Surrogate-model predictions for materials that may not exist (not calculations)

| Crystal | Space group | System | Method | Impurity solution energy relative to its pure element [eV] |
|---|---|---|---|---|
| W | Im-3m | dilute Sb solute | ML-DFT (r2SCAN) | 2.21 |